Surrogate-model predictions

An arsenic–rhenium defect pair (AsZn–ReIn) in InGaZnO4 [P2/m] (ordered alloy) was studied in surrogate HSE06, where its pair binding energy for EF at the VBM (positive if bound) equals -3.33 eV. Within ML-HSE06, an yttrium–zinc defect pair (YHf–ZnHf) in zircon-type HfSiO4 is found to have a pair binding energy for Y_Hf (q = -1) + Zn_Hf (q = -1) ⇌ (Y_Hf-Zn_Hf) (q = -2) (positive if bound) of -0.11 eV. Within ML-estimated HSE06, a tungsten–lithium defect pair (W_C–Li_i) in 4H-SiC is found to have a pair binding energy for neutral pair from neutral constituents (positive if bound) of 1.14 eV. An iron–iodine defect pair (FeHf–IO) in HfO2 [Pca21] was studied in ML-estimated HSE06, where its pair binding energy for Fe_Hf (q = -1) + I_O (q = +1) ⇌ (Fe_Hf-I_O) (q = 0) (positive if bound) equals 1.11 eV. Within ML-predicted HSE06, an iron–nitrogen defect pair (Fe_i–N_i) in BN [F-43m] is found to have a pair binding energy for Fe_i (q = 0) + N_i (q = -1) ⇌ (Fe_i-N_i) (q = -1) (positive if bound) of 1.55 eV. Si on Sb's site next to interstitial F in zinc-blende GaSb [F-43m] was studied in ML-estimated HSE06, where its pair binding energy for Si_Sb (q = -1) + F_i (q = +1) ⇌ (Si_Sb-F_i) (q = 0) (positive if bound) equals 0.7 eV. Within ML-predicted HSE06, a gallium–lutetium defect pair (GaO–LuTi) in rutile (TiO2) is found to have a pair binding energy for Ga_O (q = +3) + Lu_Ti (q = -1) ⇌ (Ga_O-Lu_Ti) (q = +2) (positive if bound) of 0.35 eV. Ag on In's site next to Sr on In's site in bixbyite In2O3 [Ia-3] was studied in ML-estimated HSE06, where its pair binding energy for Ag_In (q = -2) + Sr_In (q = -1) ⇌ (Ag_In-Sr_In) (q = -3) (positive if bound) equals -0.68 eV. A lanthanum–lithium defect pair (La_Zn–Li_i) in wurtzite ZnO was studied in ML-estimated HSE06, where its pair binding energy for EF at the CBM (positive if bound) equals -0.37 eV. Within ML-predicted HSE06, Nb on Si's site next to P on Si's site in α-quartz SiO2 [P3221] is found to have a pair binding energy for Nb_Si (q = 0) + P_Si (q = -1) ⇌ (Nb_Si-P_Si) (q = -1) (positive if bound) of 1.51 eV. Within surrogate HSE06, an arsenic–nitrogen defect pair (AsAl–NO) in alpha-Al2O3 is found to have a pair binding energy for EF at the CBM (positive if bound) of -0.66 eV. Within surrogate HSE06, an aluminum–lithium defect pair (Al_Zr–Li_i) in monoclinic ZrO2 is found to have a pair binding energy for Al_Zr (q = 0) + Li_i (q = +1) ⇌ (Al_Zr-Li_i) (q = +1) (positive if bound) of 0.75 eV. Within estimated HSE06, an indium–hydrogen defect pair (In_C–H_i) in cubic diamond (C) is found to have a pair binding energy for In_C (q = -1) + H_i (q = 0) ⇌ (In_C-H_i) (q = -1) (positive if bound) of -0.05 eV. Within ML-estimated HSE06, a calcium–molybdenum defect pair (CaBe–MoBe) in wurtzite BeO [P63mc] is found to have a pair binding energy for EF at the VBM (positive if bound) of -0.4 eV. Within ML-predicted HSE06, an arsenic–selenium defect pair (AsN–SeN) in hexagonal GaN is found to have a pair binding energy for As_N (q = +1) + Se_N (q = +1) ⇌ (As_N-Se_N) (q = +2) (positive if bound) of -0.12 eV. Li on Zn's site next to interstitial Li in zinc-blende ZnSe [F-43m] was studied in estimated HSE06, where its pair binding energy for neutral pair from neutral constituents (positive if bound) equals 3.03 eV.